orthorhombic LaZn3Mg [Cmme] | ML-r2SCAN | elastic constant (C66): 40.3 GPa
monoclinic CaTaF7 [P21/m] | ML-r2SCAN | elastic constant (C66): 29.8 GPa
orthorhombic HfNb2C3 [Immm] | ML-r2SCAN | elastic constant (C66): 195.5 GPa
tetragonal CeMo4Nb4 [I41/acd] | ML-r2SCAN | elastic constant (C66): 46.1 GPa
monoclinic Zr2NiIr2HfAl2 [P21/m] | ML-r2SCAN | elastic constant (C66): 58.8 GPa
orthorhombic CaZn2Y2N4 [Imm2] | ML-r2SCAN | elastic constant (C66): 62.3 GPa
orthorhombic BaPdSn2Si [Cmmm] | ML-r2SCAN | elastic constant (C66): 34.6 GPa
monoclinic Pb2FeUO6 [P21/c] | ML-r2SCAN | elastic constant (C66): 41.9 GPa
tetragonal Sr3Y6GaSn12 [I4/mmm] | ML-r2SCAN | elastic constant (C66): 40.9 GPa
MoPd8 [I4/mmm] | ML-r2SCAN | elastic constant (C66): 44.4 GPa
monoclinic RaSc2F8 [C2] | ML-r2SCAN | elastic constant (C66): 27.5 GPa
Ge2O(CN2)2 [C2/c] | ML-r2SCAN | elastic constant (C66): 13.4 GPa
Co4Si3Ge5 [P21/c] | ML-r2SCAN | elastic constant (C66): 95.2 GPa
orthorhombic W2Ni2In [Cmmm] | ML-r2SCAN | elastic constant (C66): 95.7 GPa
tetragonal Ir2RhSn4Ge2 [I4/mmm] | ML-r2SCAN | elastic constant (C66): 54.4 GPa
orthorhombic V6Rh5Ga [Cmmm] | ML-r2SCAN | elastic constant (C66): 74.6 GPa
C20H20Cl2V2O4 [P-1] | ML-r2SCAN+rVV10 | elastic constant (C66): 6.1 GPa
orthorhombic CeRh2Pt [Cmcm] | ML-r2SCAN | elastic constant (C66): 59.7 GPa
monoclinic SrLiCrTe3 [P21/m] | ML-r2SCAN+rVV10 | elastic constant (C66): 25.8 GPa
monoclinic Y3Sc9Te2W6S28 [C2] | ML-r2SCAN | elastic constant (C66): 33.3 GPa
monoclinic Ba6Sn8B3Rh [P21/c] | ML-r2SCAN+rVV10 | elastic constant (C66): 20.2 GPa
orthorhombic Y4RhIn3 [Pmm2] | ML-r2SCAN | elastic constant (C66): 59.9 GPa
La6Y2Mg7AlIn24 [I-4m2] | ML-r2SCAN | elastic constant (C66): 33.5 GPa
orthorhombic MgCoSn [Imma] | ML-r2SCAN | elastic constant (C66): 42.9 GPa
VAs2O7 [P21] | ML-r2SCAN+U | elastic constant (C66): 42.5 GPa
tetragonal Y5Ag4Al [P4/mmm] | ML-r2SCAN | elastic constant (C66): 39.9 GPa
ScPd6Ga [P4/mmm] | ML-r2SCAN | elastic constant (C66): 72.4 GPa
monoclinic Zr2WSe7 [Pm] | ML-r2SCAN+rVV10 | elastic constant (C66): 28.6 GPa
monoclinic La4BiTeSe2 [P2/m] | ML-r2SCAN+rVV10 | elastic constant (C66): 37.3 GPa
triclinic Ba3(SeO3)2Nb2 [P-1] | ML-r2SCAN | elastic constant (C66): 25.2 GPa
orthorhombic Zr2HfAs [Amm2] | ML-r2SCAN | elastic constant (C66): 96.3 GPa
triclinic ZnCoNiAuO6 [P-1] | ML-r2SCAN | elastic constant (C66): 67.7 GPa